Surrogate-model predictions

film of Nb2B3(111) on Mo(111) by estimated r²SCAN+rVV10 => work of separation (WoS) 3.98 J/m²
film of TiGe2(010) on YSi(001) by estimated r²SCAN+rVV10 => work of separation (WoS) 1.92 J/m²
film of Ti(0001) on NiB(111) by estimated r²SCAN+rVV10 => work of separation (WoS) 4.97 J/m²
interface between Ce(001) and LiNbO3(11−20) (lithium niobate structure) by estimated r²SCAN+rVV10 (remark: this method failed a lab check: a work of adhesion's change between two substrates) => interfacial cleavage energy 2.12 J/m²
film of Co2AlSi2(11-20) on Zr5Ge3(10-10) by estimated r²SCAN+rVV10 => work of separation (WoS) 3.87 J/m²
film of Mo2N(001) on Hf(10-11) by estimated r²SCAN+rVV10 => work of separation (WoS) 4.55 J/m²
film of Mo2B(001) on SrNbO3(010) by estimated r²SCAN+rVV10 => work of separation (WoS) 4.35 J/m²
film of InTe(110) on Pd(100) by estimated r²SCAN+rVV10 => work of separation (WoS) 2.35 J/m²